About these data: all values are estimated by a machine-learned model of the named method and are neither calculated nor measured. Some random noise has been added.

For a pair made of a Te-for-O substitution and a Ti monovacancy in anatase TiO2, we find the surrogate HSE06 hybrid DFT E_bind (energy cost of separating the pair) for neutral defects to be about 6.9 eV.
System: a defect pair of calcium-site lanthanum and fluorine-site phosphorus in CaF$_2$ (No. 225); functional: surrogate HSE06 hybrid DFT; association energy (neutral pair from neutral constituents, positive = bound): 4.2 eV.
Based on surrogate HSE06 hybrid DFT, the complex binding energy (neutral pair from neutral constituents, positive means attraction) for Cl substituting for N complexed with vanadium in an interstitial position in GaN is estimated at about 0.4 eV.
With the surrogate HSE06 hybrid DFT functional, the binding energy (neutral defects, positive means attraction) for a vacancy of Sn next to Re on Sn's site in cassiterite (SnO2) works out to about 3.57 eV.
The E_bind (neutral pair from neutral constituents, > 0 is attractive) that surrogate HSE06 hybrid DFT assigns to C on the Ga site neighboring a Cr interstitial in CuAu-type In0.5Ga0.5As (ordered alloy structure) is about 3.29 eV.
In the surrogate HSE06 hybrid DFT description of the Pt_i–Sn_Si pair in beta-Si3N4, the binding energy (neutral pair from neutral constituents, energy cost of separating the pair) is 0.8 eV.
As for the V_O-Ag_In associate in InGaZnO₄ (#10, long-range-ordered alloy), the binding energy for neutral pair from neutral constituents (energy released on pairing) with surrogate HSE06 hybrid DFT comes out at about 3.4 eV.
In the case of an extra niobium atom on the monolayer directly beside bromine occupying one S site in ML molybdenum disulfide, the binding energy (cost of moving the two defects far apart, all species neutral) from surrogate HSE06 hybrid DFT is 2.9 eV.
In this work, the complex binding energy (neutral pair from neutral constituents, positive means attraction) for the W_i–Mo_i center in cubic BAs (F-43m, No. 216) at the surrogate HSE06 hybrid DFT level is 0.9 eV.
For a nearest-neighbor Ru_i–Na_Si pair in zircon-type hafnium orthosilicate, the pair binding energy (neutral defects, isolated defects minus complex) at the surrogate HSE06 hybrid DFT level of theory is 7.8 eV.
Surrogate HSE06 hybrid DFT puts the binding energy E_b (energy cost of separating the pair) for neutral pair from neutral constituents for the Sc–vacancy complex (Sc_Cu–V_Cu) in Cu2O (Pn-3m) at 2.97 eV.
The surrogate HSE06 hybrid DFT functional places the neutral-pair binding energy (positive when the pair is more stable than its separate neutral parts) for a single selenium atom replacing S immediately neighbouring an adsorbed chromium atom in ML molybdenum disulfide at -0.2 eV.
For As substituting for O neighboring Sb substituting for Sc in C-type Sc₂O₃, the surrogate HSE06 hybrid DFT binding energy (positive if they attract) (between neutral defects) is about 3.4 eV.
Surrogate HSE06 hybrid DFT binding energy of the complex (isolated defects minus complex) for neutral defects for a vacancy of O next to Na on Si's site in HfSiO4 (I41/amd): about 7.6 eV.
At the surrogate HSE06 hybrid DFT level, the pair binding energy (neutral defects, energy released on pairing) for Si on In's site next to interstitial Hf in InGaZnO4 (P2/m, an ordered alloy) is 0.26 eV.
When the Fe_Ga–V_Ga center in CuAu-I ordered In0.5Ga0.5As (modeled as an ordered alloy) is treated with surrogate HSE06 hybrid DFT, the binding energy of the complex for neutral defects (positive = bound) is 0.40 eV.
